{"formula": "thallium strontium cerium sulfide (Tl2SrCeS4)", "sg": "P2/m, no. 10", "xc": "ML-r2SCAN+rVV10", "hole mass [m_e]": 0.66}
{"formula": "YPS4", "sg": "P-1", "case": "(010) surface", "xc": "ML-r2SCAN+rVV10", "surface energy [J/m2]": 0.17}
{"formula": "Be2AlPN4", "sg": "Immm", "xc": "ML-r2SCAN+rVV10", "electron effective mass [m_e]": 0.47}
{"formula": "thallium scandium telluride (TlScTe2)", "sg": "I-42d, no. 122", "xc": "ML-HSE06+D3", "electronic permittivity": 7.26}
{"formula": "Be4Si3CN8", "sg": "P-1", "xc": "ML-HSE06", "estimated band gap [eV]": 5.55}
{"formula": "As in Ti at 800 K", "xc": "ML-r2SCAN", "free energy of segregation to grain boundaries [eV]": -0.46}
{"formula": "a-SiYTiON (24.4 at.% Si, 11 at.% Y, 2.7 at.% Ti, 44.6 at.% O and 17.3 at.% N)", "xc": "an ML model of a learned potential", "density [g/cm³]": 3.49}
{"formula": "Ca6Cu13Si3Ni6", "sg": "Fd-3m, no. 227", "xc": "ML-r2SCAN", "mean linear thermal expansion at 300 K [ppm/K]": 15.0}
{"formula": "calcium aluminum chromium oxide (Ca4Al6CrO16)", "sg": "I-4m2, no. 119", "xc": "ML-HSE06", "estimated band gap [eV]": 3.99}
{"formula": "SnGeS2", "sg": "Pmc2_1, no. 26", "case": "point defect Al_Sn, in the growth that favours it most", "xc": "ML-r2SCAN with HSE06 band edges", "remark": "further charges may be stable", "formation energy with Fermi level in mid gap [eV]": 1.57}
{"formula": "intermetallic Sr2Ir2Al", "sg": "Immm, no. 71", "xc": "ML-r2SCAN", "plasma frequency [eV]": 4.00}
{"formula": "In0.125Ga0.875As0.1875Sb0.8125–indium antimonide heterointerface grown on In0.625Al0.375Sb(001)", "xc": "ML-HSE06 + SOC", "remark": "this method failed a lab check", "hole barrier from the first layer into the second [eV]": 0.06}
{"formula": "rhodium(111)/B-terminated vanadium diboride (0001)", "xc": "ML-r2SCAN+rVV10", "remark": "this method failed a lab check", "work of separation [J/m²]": 4.71}
{"formula": "GaCa2AsSe5", "sg": "P4_1, no. 76", "xc": "ML-r2SCAN+rVV10", "electron effective mass [m_e]": 0.45}
{"formula": "Hf3ZrRu2", "sg": "P4/mmm", "case": "(112) surface", "xc": "ML-RPBE", "adsorption energy of O by RPBE [eV]": -2.93}
{"formula": "amorphous yttrium titanium oxide (Ti/(Y+Ti) = 0.39)", "xc": "ML-r2SCAN", "remark": "a learned potential made the glass", "static dielectric constant": 21.6}
{"formula": "gallium tin oxide (Ga2SnO4)", "sg": "Ama2, no. 40", "xc": "ML-r2SCAN", "shear modulus [GPa]": 28.4}
{"formula": "K6CdBr8", "sg": "Fm-3m", "xc": "ML-r2SCAN", "estimated band gap [eV]": 4.08}
{"formula": "Sc2Pt on InGaP2(110)", "xc": "ML-r2SCAN with HSE06 band edges", "remark": "this method failed a lab check", "electron barrier [eV]": 0.69}
{"formula": "Ni2ZrIN", "sg": "R3m, no. 160", "xc": "ML-r2SCAN", "resistivity at 300 K [μΩ cm]": 58}
{"formula": "silver hafnium fluoride (AgHfF6)", "sg": "Fm-3m, no. 225", "xc": "ML-HSE06", "electronic permittivity": 2.30}
{"formula": "HfAgAlAs2", "sg": "P3m1", "xc": "ML-r2SCAN", "bulk modulus [GPa]": 91}
{"formula": "potassium manganese vanadium oxide (K2MnV2O7)", "sg": "P-42_1m, no. 113", "case": "(001)-oriented surface, from the bulk band edges", "xc": "ML-r2SCAN+U", "ionization potential [eV]": 3.50}
{"formula": "a-S-Si-Se-Ge (17 at.% Si, 15 at.% Se and 10 at.% Ge, balance S)", "xc": "ML-r2SCAN+D3", "remark": "a learned potential made the glass", "formation energy [eV/atom]": -0.37}
{"formula": "palladium(111)/vanadium monoboride (111)", "xc": "ML-r2SCAN+rVV10", "remark": "this method failed a lab check", "work of separation [J/m²]": 4.52}
{"formula": "a-SiYTiON (20.2 at.% Si, 14 at.% Y, 4.7 at.% Ti, 42.2 at.% O and 19 at.% N)", "xc": "ML-r2SCAN", "remark": "a learned potential made the glass", "formation energy [eV/atom]": -2.65}
{"formula": "a-SiO2/a-HfO2 interface with Sr–Ta oxide interlayer (cation ratio 50:50)", "xc": "ML-r2SCAN", "remark": "a learned potential made the glass; this method failed a lab check; the HfO2 is largely crystalline", "threshold shift [V]": -0.639}
{"formula": "copper iron scandium oxide (CuFeScO4)", "sg": "P2/m, no. 10", "case": "(110)-oriented surface", "xc": "ML-r2SCAN+U", "ionization potential [eV]": 5.50}
{"formula": "molybdenum(111)/phosphorene monolayer", "xc": "ML-r2SCAN+rVV10 with HSE06 band edges", "remark": "this method failed a lab check", "electron barrier [eV]": 0.85}
{"formula": "Ni(C2H8P2)(C2La4)", "sg": "P212121", "xc": "ML-r2SCAN+rVV10 and HSE06", "static dielectric constant": 16.8}
{"formula": "amorphous Sb92La8 oxide", "xc": "ML-r2SCAN", "remark": "a learned potential made the glass", "formation energy [eV/atom]": -1.88}
{"formula": "tetragonal molybdenum disilicide (001) on orthorhombic magnesium niobate (010)", "xc": "ML-r2SCAN+rVV10 with HSE06 band edges", "remark": "this method failed a lab check", "electron barrier [eV]": 0.74}